Machine-learning estimates, not calculations

{"formula": "monoclinic HfO2", "case": "single Cu interstitial adjacent to an extra H atom between lattice sites", "xc": "ML-predicted HSE06", "association energy for Cu_i(+2) + H_i(+1) → Cu_i–H_i(+3) [eV]": -0.32}